a-SiO2/a-HfO2 heterostructure with a ternary oxide interlayer of 75 cation% Th and 25 cation% Mg
functional: ML-DFT-r2SCAN
remark: a learned potential made the glass; this method failed a lab check; the HfO2 is largely crystalline
shift in threshold voltage: -0.39 V